Machine-learning estimates, not calculations

the tetragonal V₃S(110)/tetragonal Na₄OI₂(001) interface was studied in ML-estimated r²SCAN+rVV10 (remark: this method failed a lab check: work of separation), where its W_sep equals 0.42 J/m^2.